{"compound": "Ca₂Ni₄Se₃O₁₅", "space_group": "I4₁/amd", "system": "300 K", "method": "ML-r²SCAN+U", "κ_L (isotopically pure) [W/(m K)]": 2.76}
{"compound": "HfNbNiP", "space_group": "Pmn2₁", "method": "ML-r2SCAN meta-GGA", "estimated band gap E_g [eV]": 0.00}
{"compound": "GaLaTeSe glass (atomic ratio Ga:La:Te:Se = 32:9:39:20)", "method": "ML-r²SCAN+rVV10", "remark": "a learned potential made the glass", "density ρ [g/cm3]": 5.33}
{"compound": "NH4BeCl3", "space_group": "P1", "method": "ML-r²SCAN+rVV10", "electron band mass [m0]": 0.47}
{"compound": "Sc6Nb3C8", "space_group": "P-31m", "system": "(2-1-11) surface", "method": "ML-r2SCAN meta-GGA", "r2SCAN-calculated hydrogen adsorption energy ΔE_H [eV]": -1.37}
{"compound": "junction between NaTaO₃ and PbZrO₃, pseudomorphic on SrSnO₃(001)", "method": "an ML model of a dielectric-dependent hybrid+SOC", "remark": "this method failed a lab check", "barrier height for holes going from NaTaO₃ to PbZrO₃ [eV]": -0.87}
{"compound": "Sc₂MoO₆", "space_group": "P1̄", "system": "Sc–Mo antisite pair, charge: 0", "method": "ML-r2SCAN meta-GGA", "energy cost of swapping two nearby atoms [eV]": 1.81}
{"compound": "(150)-oriented SmMgAl surface", "space_group": "Cmcm", "method": "ML-r2SCAN meta-GGA", "E_vac − E_F [eV]": 3.44}
{"compound": "CuTl₅Al₄F₃₀", "space_group": "P1̄", "method": "ML-r²SCAN+rVV10", "formation energy per atom [eV atom⁻¹]": -2.69}
{"compound": "Ba₂B₄Se₁₃", "space_group": "P2₁/c", "system": "Sn_Se center, defect formation energy minimized over growth conditions", "method": "ML-r²SCAN with HSE06 band edges", "remark": "further charges may be stable", "ΔH_f (E_F = E_VBM + E_g/2) [eV]": 2.09}
{"compound": "cubic CuI(100) covered by AlN(112̄0), lattice match 2", "method": "ML-r²SCAN+rVV10 with HSE06 band edges", "barrier height for holes going from AlN to CuI [eV]": -1.73}
{"compound": "LaGe on AlP(110)", "method": "ML-r²SCAN with HSE06 band edges", "remark": "this method failed a lab check", "Schottky barrier height for electrons [eV]": 0.59}